At the ML-r²SCAN level, RuNiGa$_{2}$ [#51] shows a formation energy per atom of -0.39 eV per atom.
According to ML-HSE06, Ge vacancy in CaCdGe2Se4 [P2/m] (remark: further charges may be stable) has a (-1/0) charge transition level above the VBM of 0.03 eV.
According to ML-HSE06, ZnV$_{3}$O$_{4}$ [#221] has a predicted band gap of 1.66 eV.
At the ML-r²SCAN level, Ag$_{3}$PtBr$_{2}$F$_{6}$ [#12] shows a predicted band gap of 0.00 eV.
According to ML-r²SCAN, a (11-22) slab of Ti$_{5}$Mn$_{3}$Y [#193] has a F adsorption energy (r2SCAN) of -2.95 eV.
According to ML-r²SCAN, AcOCl [P4/nmm] (remark: without LO-TO splitting) has a highest-frequency Γ mode without LO–TO splitting of 430 cm-1.
According to ML-HSE06 + SOC, GaAs0.3125Sb0.6875/AlAs on Al0.875Ga0.125As0.4375Sb0.5625(001) (remark: this method failed a lab check) has a valence band offset of the first layer with respect to the second layer of 0.92 eV.
At the ML-r2SCAN+rVV10 level, Fe(110)/KBr(001) (remark: this method failed a lab check) shows a W$_{sep}$ of 0.50 J/m².
According to ML-r2SCAN+rVV10, LiCSO3F3 [P21/c] has a hole effective mass of 15.5 m₀.
According to ML-r²SCAN, YCuMgTe$_{3}$ [#11] has an effective mass of electrons of 0.42 m₀.
At the ML-r²SCAN level, LaTa$_{3}$N$_{6}$ [#11] shows a formation energy per atom of -1.35 eV per atom.
According to ML-BEEF-vdW, on RPBE's structures, a (100) slab of SbPdSe [#198] has a ΔE_CO* (BEEF-vdW) of -0.31 eV.
According to ML-r²SCAN, a neutral vacancy on the Cr sublattice (V$_{Cr}$) in CrIr$_{2}$Zn$_{2}$ [#139] (at the Cr-rich extreme) has a defect formation energy of 1.85 eV.
At the ML-r²SCAN level, Ta$_{2}$O$_{5}$-ZrO$_{2}$ glass (molar ratio 65.3:34.7) (remark: a learned potential made the glass) shows a static relative permittivity ε$_{r}$ of 19.8.
According to ML-r2SCAN with HSE06 band edges, a Te self-interstitial (Te$_{i}$) in TeH$_{6}$Cl$_{4}$O$_{2}$F$_{2}$ [#1] (remark: further charges may be stable) has a (0/+1) charge transition level above the VBM of 2.46 eV.
At the ML-r2SCAN+rVV10 level, HfO$_{2}$–La$_{2}$O$_{3}$–TiO$_{2}$ glass (53.6 mol% HfO$_{2}$, 19 mol% La$_{2}$O$_{3}$, 27.4 mol% TiO$_{2}$) (remark: a learned potential made the glass) shows a mass density ρ$_{m}$ of 7.16 g/cc.